Values estimated by a neural network (not first-principles results)

ML-r2SCAN meta-GGA gives cubic LiRuSiZn (F4̄3m, cubic) an E_f of -0.32 eV per atom.
an ML model of a dielectric-dependent hybrid+SOC gives the Ca₀.₅Pb₀.₅Sn₀.₇₅Ti₀.₂₅O₃/PbSnₓTi₁₋ₓO₃ (x = 0.25) heterojunction grown on Ca₀.₅Pb₀.₅TiO₃(001) (remark: this method failed a lab check) a conduction band lineup (PbSn₀.₂₅Ti₀.₇₅O₃ measured from Ca₀.₅Pb₀.₅Sn₀.₇₅Ti₀.₂₅O₃) of -1.21 eV.
ML-r2SCAN meta-GGA predicts that trigonal Ca₄Mg₂O₂₄Te₉ (P3, trigonal) has an optical permittivity ε_opt of 3.85.
ML-r2SCAN meta-GGA predicts that amorphous Zr₀.₇₁Al₀.₁₉Sc₀.₁Ox (remark: a learned potential made the glass) has a static k value of 20.8.
ML-r2SCAN meta-GGA gives Hf4Pt2In5 (P2/m) an estimated band gap of 0.00 eV.
ML-r2SCAN+rVV10 gives the PtI₂ homobilayer (remark: this method failed a lab check) a separation energy per unit area of 0.313 J m-2.
an ML model of the study of a defect (r2SCAN+rVV10, against HSE06's band edges) predicts that an O interstitial defect (Oᵢ) in triclinic Ag₂AlS₄Sb (P1, triclinic) (remark: further charges may be stable) has a defect formation energy E_f (EF at midgap, most favorable chemical potentials) of 1.76 eV.
ML-r2SCAN with HSE06 band edges gives a Nb₃Os/Si (111) Schottky contact (remark: this method failed a lab check) a Schottky barrier Φn of 0.38 eV.
ML-RPBE gives the (0001) surface of AlTa4Se8 (P63/mmc) a DFT-RPBE CO adsorption energy of -0.93 eV.
ML-HSE06 hybrid DFT predicts that the (110) surface of tetragonal HgLiPS₄ (I4̄, tetragonal) (from the bulk band edges) has an E_vac − E_VBM of 7.00 eV.
ML-r2SCAN meta-GGA gives orthorhombic Pt₁₅SnZn₄ (Amm2, orthorhombic) a shear modulus of 68 GPa.
ML-r2SCAN on a learned potential's paths predicts that Si diffusion via vacancies in orthorhombic zirconium disilicide (ZrSi₂) (Cmcm, orthorhombic) (path: the easiest) has a migration barrier of 0.32 eV.